TiN(100)/BaSrTi2O6(110) [perovskite (100)] Schottky contact / ML-r²SCAN+rVV10 with HSE06 band edges (remark: this method failed a lab check) / n-type Schottky barrier height 0.07 eV
Ti5Al2C3(0001)/CaAgP(10-10) Schottky contact / ML-r²SCAN+rVV10 with HSE06 band edges (remark: this method failed a lab check) / n-type Schottky barrier height -0.10 eV
I41/amd Mo2N(001) on R-3 CrGeTe3(0001) / ML-r²SCAN+rVV10 with HSE06 band edges (remark: this method failed a lab check) / n-type Schottky barrier height 0.24 eV
LaRh2(110)/CdTe(110) Schottky contact / ML-r²SCAN+rVV10 with HSE06 band edges (remark: this method failed a lab check) / n-type Schottky barrier height 0.17 eV
Yb(110)/hexagonal BN(0001) Schottky contact / ML-r²SCAN+rVV10 with HSE06 band edges (remark: this method failed a lab check) / n-type Schottky barrier height 1.00 eV
LuIr2(110)/YNbO4(010) Schottky contact / ML-r²SCAN+rVV10 with HSE06 band edges (remark: this method failed a lab check) / n-type Schottky barrier height 0.85 eV
TaB2(10-11)/InBO3(10-11) Schottky contact / ML-r²SCAN+rVV10 with HSE06 band edges (remark: this method failed a lab check) / n-type Schottky barrier height 1.15 eV
LaNi2(111)/AlAs(110) Schottky contact, lattice match 3 / ML-r²SCAN+rVV10 with HSE06 band edges (remark: this method failed a lab check) / n-type Schottky barrier height 0.78 eV
P6/mmm LaCu2(10-10) on Fm-3m MgO(100) / ML-r²SCAN+rVV10 with HSE06 band edges (remark: this method failed a lab check) / n-type Schottky barrier height 2.98 eV
Co2Si(001)/c-BN(110) Schottky contact / ML-r²SCAN+rVV10 with HSE06 band edges (remark: this method failed a lab check) / n-type Schottky barrier height 3.14 eV
Nb(100)/tetragonal BaTiO3(100) Schottky contact / ML-r²SCAN+rVV10 with HSE06 band edges (remark: this method failed a lab check) / n-type Schottky barrier height 0.20 eV
Im-3m Ta(100) on F-43m ZnS(110) / ML-r²SCAN+rVV10 with HSE06 band edges (remark: this method failed a lab check) / n-type Schottky barrier height 1.15 eV